The numbers that follow are not calculations or measurements: all are machine-learned estimates of what the specified method would give. Some random noise has been added.

This section concerns an interface between YPb2 (relaxed from COD 1523371) and Si(111) containing In occupying one Si site (remark: an idealized interface), whose interfacial segregation energy in ML-r2SCAN is -1.3 eV.
Turning to the HfW2/Si(110) heterointerface hosting one Ta atom in an interstitial position (remark: an idealized interface), the ML-r2SCAN segregation energy (energy change on moving the dopant from inside the semiconductor to its most stable interface site) amounts to about -2.36 eV.
What does ML-r2SCAN give for the dopant segregation energy (best interface site relative to the semiconductor interior, negative if the interface is preferred) of the S_Ge substitutional defect at the Ge(001) face beneath a layer of Pt (remark: an idealized interface)? about -2.3 eV.
The ML-HSE06 result for the defect binding energy (pair and separate parts all uncharged, positive means bound) of Ni at an interstitial site with Al at an interstitial site as its nearest neighbour in SiGe, ordered as zinc blende (the real alloy is random) is about 1.50 eV.
With ML-r2SCAN, the interfacial dopant segregation energy for an interface between Ni3Ge (Cu3Au type) and Si(001) containing a single Hf interstitial (remark: an idealized interface) is -2.8 eV.
If you need the pair binding energy (energy of the isolated neutral defects minus that of the neutral pair) for the first-neighbour pair formed by substitutional Mg on the Si site and a substitutional Ge atom in Si (Fd-3m), ML-HSE06 gives 0.4 eV.
With ML-HSE06, the neutral-state binding energy for the nearest-neighbour configuration of an extra C atom between lattice sites and the Co-on-Zr substitution in HfZrO4 (Pc) is about 3.7 eV.
In the ML-r2SCAN description of one Sn atom in place of a host Si atom at an interface site in the Nb3Ge/Si(001) stack (remark: an idealized interface), the bulk-to-interface transfer energy (dopant energy at the best interface site minus that in the semiconductor) is -0.37 eV.
The neutral-state binding energy for SiGe, ordered as zinc blende (the real alloy is random) containing the Mn_i defect and Mn substituting for Ge as nearest neighbours, according to ML-HSE06, is about 2.26 eV.
For reference, the ML-HSE06 defect-defect binding energy for the Mg_Ge substitutional defect immediately neighbouring substitutional Br in germanium (remark: all defects neutral) is 2.5 eV.
Going by ML-HSE06, the defect-defect binding energy for the Ru_i defect captured by the V_As defect in zinc-blende GaAs (remark: all defects neutral) should be 3.0 eV.
In this work, the binding energy (drop in energy from two distant neutral defects to one neutral pair) for the O monovacancy directly beside the Hf interstitial in anatase TiO2 at the ML-HSE06 level is 0.0 eV.
Going by ML-r2SCAN, the relaxed separation work for Y(0001) bonded to ε-TaN-type TaN(10-11) with 2.9 B atoms per square nanometre in between (remark: not checked against measurements) should be 3.2 J/m².
For substitutional P at the junction of Tl and Si(001) (remark: an idealized interface), the interface segregation energy (lowest-energy interface site minus semiconductor bulk site) at the ML-r2SCAN level of theory is about -0.9 eV.
In the case of Li on the Hf sublattice and one C atom in place of a host O atom side by side in polar orthorhombic HfO2, the defect-pair binding energy (all species neutral, positive for attraction) from ML-HSE06 is 4.2 eV.
